Estimates from a network trained on simulations.

non-crystalline tungsten-nickel-boron-phosphorus (43 at.% W, 17 at.% Ni, 9 at.% B and 31 at.% P) was studied in ML-r²SCAN (remark: a learned potential made the glass), where its formation energy equals -0.1 eV/atom.
a (11-1)-oriented CrScO4 surface (P2/c) (from the bulk band edges) was studied in ML-r²SCAN, where its ionization potential equals 6.4 eV.
yellow TlI(001)/hexagonal NiSb(0001) was studied in ML-r²SCAN+rVV10 (remark: this method failed a lab check), where its work of separation equals 1.3 J/m².
Sb on Sn's site in Cu6Zn3Sn3Se4S8 (Cm) was studied in ML-r²SCAN with HSE06 band edges (remark: further charges may be stable), where its transition level above valence band (0/-1) equals 0.8 eV.
In4As2Se3 (P3m1) was studied in ML-r²SCAN, where its mean lattice thermal conductivity with one isotope of each element at 300 K by the Boltzmann equation in r2SCAN equals 4 W/(m K).
non-crystalline Al19.7Si10.6Y7.6O62.1 was studied in ML-r²SCAN+rVV10 (remark: a learned potential made the glass), where its Young's modulus equals 110 GPa.
Within ML-r²SCAN+rVV10, trisodium yttrium hexafluoride (P21/c) is found to have an estimated band gap of 7.7 eV.
Within ML-r²SCAN+rVV10, Ba3Se7 (P-3m1) is found to have an estimated band gap of 0.6 eV.
HgInAl2Sb3Se (Pmm2) (temperature: 300) was studied in ML-r²SCAN, where its mean lattice thermal conductivity with one isotope of each element at 300 K by the Boltzmann equation in r2SCAN equals 2.4 W/(m K).
V_Sr migration in distrontium titanate (P4122) (ion charge: 2, path: the easiest) was studied in ML-HSE06 on a learned potential's paths, where its migration barrier equals 1.0 eV.
a (011)-oriented Rb2Co3Si5 surface (Ibam) was studied in ML-r²SCAN, where its work function equals 2.9 eV.
Within ML-r²SCAN+rVV10, amorphous Mo72Nb28 oxide (remark: a learned potential made the glass) is found to have a Young's modulus of 44 GPa.
Within ML-r²SCAN, Ni3Si on BeTe(001) is found to have an interface energy of 1.5 J/m².
a (102)-oriented zinc metaphosphate surface (I-4) (from the bulk band edges) was studied in ML-HSE06, where its ionization potential equals 10.7 eV.
Within ML-r²SCAN, LaYNiPt (Amm2) is found to have a shear modulus of 25 GPa.
Within ML-r²SCAN, Li4HfOs2F16 (P-6) is found to have an electron effective mass of 30 m_e.
Within ML-r²SCAN, NaSrNbVO6 (I4122) is found to have a shear modulus of 99 GPa.
Within ML-r²SCAN+rVV10 with HSE06 band edges, Cmcm NiB(010) on F-43m BP(100) (remark: this method failed a lab check) is found to have an electron barrier of 1.4 eV.
a cubic BAs(110)/SnSe(100) (Pnma) junction was studied in ML-r²SCAN+rVV10 with HSE06 band edges, where its valence offset (film less substrate) equals 0.1 eV.
Within ML-r²SCAN+rVV10 with HSE06 band edges, a rhombohedral KLaO2(10-14)/rhombohedral RbHoSe2(10-14) junction (remark: 4f levels left out) is found to have a valence offset (film less substrate) of -1.6 eV.
Within ML-HSE06, Ru4O6 (Fd-3m) is found to have an estimated band gap of 0.2 eV.
The (31-2) surface of La2O2(SeO4) (C2/c) (from the bulk band edges) was studied in ML-HSE06, where its ionization potential equals 7.5 eV.
Within ML-r²SCAN+U and HSE06, MnAgNiF6 (C2) is found to have a static dielectric constant of 6.3.
the Ta3Sb/a-HfSiO4 interface was studied in ML-r²SCAN (remark: a learned potential made the glass; this method failed a lab check), where its effective work function equals 4.5 eV.